melt-quenched amorphous Ge-Se-As (34 at.% Se and 12 at.% As, balance Ge) by ML-HSE (remark: a learned potential made the glass) -> predicted bandgap energy with band tails omitted 1.59 eV
melt-quenched amorphous tantalum aluminum silicon oxide (Ta0.4Al0.37Si0.23O2.015) by ML-r²SCAN (remark: a learned potential made the glass) -> predicted electronic band gap taking tail states into account 3.76 eV
melt-quenched amorphous TeTaON (27.7 at.% Te, 7.8 at.% Ta, 43.2 at.% O and 21.3 at.% N) by ML-r²SCAN (remark: a learned potential made the glass) -> predicted electronic band gap taking tail states into account 1.90 eV
amorphous Ge20As5Se75 by ML-HSE (remark: a learned potential made the glass) -> predicted bandgap energy with band tails omitted 2.38 eV
melt-quenched amorphous silicon magnesium scandium yttrium oxide (Si0.4Mg0.35Sc0.16Y0.09O1.525) by ML-r²SCAN (remark: a learned potential made the glass) -> predicted electronic band gap taking tail states into account 4.38 eV
melt-quenched amorphous Te-Se-Ge-Sb (36 at.% Se, 14 at.% Ge and 11 at.% Sb, balance Te) by ML-HSE (remark: a learned potential made the glass) -> predicted bandgap energy with band tails omitted 1.60 eV
melt-quenched amorphous silicon aluminum titanium oxide (Si0.49Al0.44Ti0.07O1.78) by ML-r²SCAN (remark: a learned potential made the glass) -> predicted electronic band gap taking tail states into account 3.20 eV
melt-quenched amorphous Te-As-Se (39 at.% As and 18 at.% Se, balance Te) by ML-r2SCAN+D3 (remark: a learned potential made the glass) -> predicted bandgap energy with band tails omitted 1.14 eV
melt-quenched amorphous Se-Te-As (15 at.% Te and 9 at.% As, balance Se) by ML-r2SCAN+D3 (remark: a learned potential made the glass) -> predicted bandgap energy with band tails omitted 1.34 eV
melt-quenched amorphous gallium magnesium aluminum oxide (Ga0.57Mg0.38Al0.05O1.31) by ML-HSE (remark: a learned potential made the glass) -> predicted electronic band gap taking tail states into account 4.23 eV
melt-quenched amorphous S-Sb-Te-Ga-Se (23 at.% Sb, 22 at.% Te, 7 at.% Ga and 5 at.% Se, balance S) by ML-r2SCAN+D3 (remark: a learned potential made the glass) -> predicted bandgap energy with band tails omitted 1.16 eV
amorphous Si10As9S81 by ML-r2SCAN+D3 (remark: a learned potential made the glass) -> predicted bandgap energy with band tails omitted 2.47 eV
amorphous Sc48Si39Y10Al3 oxide by ML-HSE (remark: a learned potential made the glass) -> predicted electronic band gap taking tail states into account 5.54 eV
amorphous Si50La50 oxynitride with 17% N by ML-HSE (remark: a learned potential made the glass) -> predicted electronic band gap taking tail states into account 4.58 eV
melt-quenched amorphous SiAlON (20.7 at.% Si, 17.6 at.% Al, 49.3 at.% O and 12.3 at.% N) by ML-HSE (remark: a learned potential made the glass) -> predicted electronic band gap taking tail states into account 4.68 eV
melt-quenched amorphous SiYON (26.8 at.% Si, 12.6 at.% Y, 36.3 at.% O and 24.2 at.% N) by ML-HSE (remark: a learned potential made the glass) -> predicted electronic band gap taking tail states into account 4.42 eV